Rough figures, taken from calculations and perturbed at random

He on interstitial sites in TiSi2 (C54) was studied in approximate r2SCAN, where its migration enthalpy (in all three dimensions) equals 0.6 eV. Within approximate r2SCAN, Sn on interstitial sites [0] in HfO2 (monoclinic) is found to have a migration barrier (along [1 0 1]) of 2.7 eV. The N_Si-V_Si pair with charge +1 in 4H-SiC was studied in approximate r2SCAN (remark: In r2SCAN a form with the empty site further from the guest, or the host further rearranged, lies up to 0.9 eV below the lowest compact form; In r2SCAN the search met a form with two or more host atoms on other elements' sites, 7.3 eV under the path's top; The program warned of excitonic_instability at the lowest form or on the highest hop, so an electronic state may not be the lowest; At the highest saddle the closed shell isn't the lowest electronic state), where its migration barrier (within the (0 0 1) plane) equals 6.19 eV. Within approximate DFT (r2SCAN), interstitial vanadium diffusion in bixbyite In$_2$O$_3$ (Ia-3, #206) (5+ charge state) is found to have a migration barrier for 3D percolation of 1.74 eV.